Neural-network predictions for real and hypothetical materials (not first-principles results).

ML-r²SCAN + spin-orbit coupling run on Sn16H14Cl2N2O2 (#2) finished: conduction spin splitting coefficient α = 0.000 eV Å
ML-r²SCAN + spin-orbit coupling run on Ba2Zn3H10 (C2/m) finished: conduction spin splitting coefficient α = 0.000 eV Å
ML-r²SCAN + spin-orbit coupling run on Ba3S4Cl2 (#15) finished: conduction spin splitting coefficient α = 0.000 eV Å
ML-r²SCAN + spin-orbit coupling run on Rb8Ca3Ce4CdO16 (#17) finished: conduction spin splitting coefficient α = 0.068 eV Å
ML-r²SCAN + spin-orbit coupling run on Rb3BaNa3S4 (#137) finished: conduction spin splitting coefficient α = 0.000 eV Å
ML-r²SCAN + spin-orbit coupling run on C8H32N4O16As4 (#4) finished: conduction spin splitting coefficient α = 0.066 eV Å
ML-r²SCAN + spin-orbit coupling run on Cs2SnBi2 (#72) finished: conduction spin splitting coefficient α = 0.000 eV Å
ML-r²SCAN + spin-orbit coupling run on Sr3SnNb8O24 (#2) finished: conduction spin splitting coefficient α = 0.000 eV Å
ML-r²SCAN + spin-orbit coupling run on Th10H15As9Zn (#2) finished: conduction spin splitting coefficient α = 0.000 eV Å
ML-r²SCAN + spin-orbit coupling run on CsCdCl3 (#194) finished: conduction spin splitting coefficient α = 0.000 eV Å
ML-r²SCAN + spin-orbit coupling run on CeHf2Ti4N10O6 (#14) finished: conduction spin splitting coefficient α = 0.000 eV Å
ML-r²SCAN + spin-orbit coupling run on K2SbNpO6 (#225) finished: conduction spin splitting coefficient α = 0.000 eV Å
ML-r²SCAN + spin-orbit coupling run on ScTiSbO6 (#163) finished: conduction spin splitting coefficient α = 0.000 eV Å
ML-r²SCAN + spin-orbit coupling run on PbAlO(AsO4) (#15) finished: conduction spin splitting coefficient α = 0.000 eV Å
ML-r²SCAN + spin-orbit coupling run on Si16H22ORu (#2) finished: conduction spin splitting coefficient α = 0.000 eV Å
ML-r²SCAN + spin-orbit coupling run on Y3ScS6 (#148) finished: conduction spin splitting coefficient α = 0.000 eV Å
ML-r²SCAN + spin-orbit coupling run on NaMgBr3 (#148) finished: conduction spin splitting coefficient α = 0.000 eV Å
ML-r²SCAN + spin-orbit coupling run on GeSeCl2 (#6) finished: conduction spin splitting coefficient α = 0.104 eV Å
ML-r²SCAN + spin-orbit coupling run on Ba3SnAs4 (#62) finished: conduction spin splitting coefficient α = 0.000 eV Å
ML-r²SCAN + spin-orbit coupling run on N8H8Cl2F2 (#14) finished: conduction spin splitting coefficient α = 0.000 eV Å
ML-r²SCAN + spin-orbit coupling run on AgTe2F11 (Ima2) finished: conduction spin splitting coefficient α = 0.098 eV Å
ML-r²SCAN + spin-orbit coupling run on TlSbS2 (#15) finished: conduction spin splitting coefficient α = 0.000 eV Å
ML-r²SCAN + spin-orbit coupling run on Cs4Cd7P16H12Pd3 (#86) finished: conduction spin splitting coefficient α = 0.000 eV Å
ML-r²SCAN + spin-orbit coupling run on Cd5H5BrIN3O2 (#14) finished: conduction spin splitting coefficient α = 0.000 eV Å